Estimated by a model fitted to DFT

{"formula": "cubic In2O3", "case": "O on In's site next to a vacancy of In", "xc": "ML-estimated HSE06", "binding energy of the 0 complex [eV]": 1.71}
{"formula": "3C-SiC", "case": "Au on Si's site next to N on C's site", "xc": "ML-estimated HSE06", "remark": "shallow levels aren't counted", "energy of the 0/-1 transition below the conduction band bottom [eV]": 1.18}
{"formula": "polar orthorhombic HfO2", "case": "first-neighbour pair formed by Ag occupying one Hf site and Cu on the Hf sublattice", "xc": "ML-predicted HSE06", "defect-pair binding energy for Ag_Hf(-3) + Cu_Hf(-2) → Ag_Hf–Cu_Hf(-5) [eV]": -0.36}
{"formula": "Si", "sg": "Fd-3m", "case": "Ta migration by the interstitial mechanism, diamond-cubic, charge -1", "xc": "ML-estimated HSE06", "kinetic barrier to long-range diffusion [eV]": 2.24}
{"formula": "2H-AlN", "case": "N vacancy next to a Co atom at an interstitial site", "xc": "estimated HSE06", "remark": "shallow levels aren't counted", "(+2/+1) level measured from the valence band maximum [eV]": 2.81}
{"formula": "HfZrO4", "sg": "Pc", "case": "B_Hf-Ta_Hf complex, an ordered alloy", "xc": "estimated HSE06", "binding energy (attraction positive) for B_Hf(-1) + Ta_Hf(+1) → B_Hf–Ta_Hf(0) [eV]": 0.5}
{"formula": "zinc-blende InP", "case": "Cu on In's site next to F on P's site", "xc": "ML-estimated HSE06", "Fermi-level-dependent binding energy at mid-gap [eV]": 1.92}
{"formula": "C", "sg": "Fd-3m", "case": "Si on C's site next to interstitial C", "xc": "ML-HSE06", "neutral-state association energy [eV]": 1.21}